Surrogate-model predictions

## 2H-WS2, Ti_W-V_W complex
ML-estimated HSE06 results
reaction energy gain for Ti_W(-1) + v_W(0) → Ti_W–v_W(-1): 0.91 eV

## diamond-cubic Ge, one Pd atom in place of a host Ge atom with Re on the Ge sublattice as its nearest neighbour
estimated HSE06 results
remark: shallow levels aren't counted
location of ε(0/-1) above the valence band edge: 0.65 eV

## silicon, interstitial Cr beside substitutional N on the Si sublattice
ML-HSE06 results
complex binding energy for total charge 0: 1.89 eV

## zinc-blende ZnS, interstitially diffusing Ta in the +2 charge state
ML-HSE06 results
migration barrier: 1.24 eV

## zinc-blende SiGe, substitutional As on the Si sublattice next to a Mg_Ge substitution, an ordered alloy
ML-predicted HSE06 results
remark: shallow levels aren't counted
E(+1/-1) − E_VBM: 0.05 eV

## zinc-blende GaAs, missing gallium atom beside tantalum on the gallium site
ML-predicted HSE06 results
remark: shallow levels aren't counted
ε(-1/-2) above the valence band maximum: 1.17 eV

## α-quartz SiO2, H in interstitial configuration carrying total charge +1
ML-HSE06 results
kinetic barrier to long-range diffusion: 0.42 eV

## 4H-SiC, Be on C's site next to Ca on Si's site
ML-predicted HSE06 results
binding energy of the complex formed via Be_C(-1) + Ca_Si(-2) → Be_C–Ca_Si(-3): -0.45 eV

## wurtzite ZnO, N_O substitution paired with Y at a Zn site
ML-estimated HSE06 results
binding energy (positive if they attract) (between neutral defects): 1.81 eV

## β-Ga2O3, niobium at a gallium site paired with a hydrogen interstitial
surrogate HSE06 results
binding energy with the Fermi level at mid-gap: -0.64 eV

## Hf0.5Zr0.5O2 in hafnia's polar orthorhombic form, with Hf and Zr in alternate (001) planes, extra Cr atom between lattice sites as a nearest neighbour of substitutional Ag on the Zr site
ML-HSE06 results
binding energy (positive if they attract) (between neutral defects): 7.2 eV

## monoclinic ZrO2, complex of an extra, interstitial N atom and interstitial O
estimated HSE06 results
binding energy (positive if they attract) (N_i(+1) + O_i(0) → N_i–O_i(+1)): 0.99 eV

## C (Fd-3m), Y occupying one C site next to Al substituting for C
estimated HSE06 results
pair binding energy for a Fermi level at mid-gap: 2.54 eV

## 2H-MoS2, Be_Mo-H_i pair
ML-estimated HSE06 results
remark: shallow levels aren't counted
ε(0/-1) referenced to the valence band edge: 0.03 eV

## cubic CeO2, complex of a Mg_Ce substitution and a Cu_i interstitial
ML-estimated HSE06 results
remark: shallow levels aren't counted
ε(0/-1) referenced to the valence band edge: 2.28 eV

## BN (P63/mmc), cobalt migration by the interstitial mechanism, hexagonal, charge +3
surrogate r2SCAN results
energy barrier for diffusion (excluding formation): 0.71 eV

## zinc-blende InP (F-43m), Ta atom occupying an In site next to a Na interstitial
estimated HSE06 results
remark: shallow levels aren't counted
ε(+2/+1) referenced to the valence band edge: 0.79 eV

## wurtzite GaN (P63mc), Ga_i interstitial beside Fe on the Ga site
surrogate HSE06 results
binding energy for all-neutral constituents: 2.39 eV

## polar orthorhombic HfO2 (Pca21), interstitial Be next to Al on the Hf sublattice
estimated HSE06 results
remark: shallow levels aren't counted
+1/-1 charge-state transition energy above the VBM: 4.72 eV

## beta-Si3N4, K on Si's site next to Zr on Si's site
ML-estimated HSE06 results
remark: shallow levels aren't counted
E(+1/0) − E_VBM: 0.98 eV

## hexagonal GeO2, one C atom in place of a host O atom paired with Si occupying one Ge site at nearest-neighbour distance
ML-HSE06 results
equilibrium binding energy at the conduction band's bottom: -0.14 eV

## Si2N2O (Cmc21), first-neighbour pair formed by C substituting for Si and one Cl atom in place of a host N atom
estimated HSE06 results
binding energy (positive if they attract) (C_Si(-2) + Cl_N(0) → C_Si–Cl_N(-2)): 2.24 eV

## theta-Al2O3 (C2/m), single C atom replacing O paired with Na on the Al sublattice at nearest-neighbour distance
ML-predicted HSE06 results
binding energy (attraction positive) for C_O(+4) + Na_Al(-1) → C_O–Na_Al(+3): 5.68 eV

## rutile TiO2 (P42/mnm), Nb in place of one Ti atom beside a Mo atom occupying a Ti site
ML-estimated HSE06 results
remark: shallow levels aren't counted
transition level above valence band (+1/0): 3.18 eV

## rutile SnO2, sodium on the tin site paired with zinc at a tin site
surrogate HSE06 results
remark: shallow levels aren't counted
ε(-2/-3) − E_V: 1.99 eV

## rhombohedral LaAlO3 (R-3c), Nb_Al-Li_i complex
ML-estimated HSE06 results
remark: shallow levels aren't counted
+1/0 charge-state transition energy above the VBM: 5.28 eV

## AlAs (F-43m), Sn(i) with charge 0, zinc-blende
estimated HSE06 results
migration enthalpy: 0.97 eV

## rock-salt MgO, nearest-neighbor pair of a Fe_Mg substitution and B substituting for Mg
ML-estimated HSE06 results
remark: shallow levels aren't counted
position of the +3/+2 level above the VBM: 0.48 eV

## bulk 2H-WSe2, interstitial S, q = -2
estimated HSE06 results
migration barrier: 1.51 eV

## ZnSe (F-43m), Sn_Zn with a neighbouring V_Zn in charge state -2, zinc-blende
ML-estimated r2SCAN results
kinetic barrier to long-range diffusion: 1.62 eV

## zinc-blende BAs, single Zn atom replacing B with the C_i defect as its nearest neighbour
ML-estimated HSE06 results
charge-neutral pair binding energy: 0.52 eV

## HfSiO$_{4}$ (hafnium silicate) (I4$_{1}$/amd, no. 141), interstitial vanadium diffusion, zircon-type, q=+5
ML-DFT-r2SCAN results
migration barrier: 1.13 eV